Surrogate-model predictions

Within estimated r²SCAN+rVV10, NiB(111) (Cmcm)/Ca2Si(001) (Pnma) (remark: this method failed a lab check: work of separation) is found to have a work of separation per unit area of 2.01 J/m2.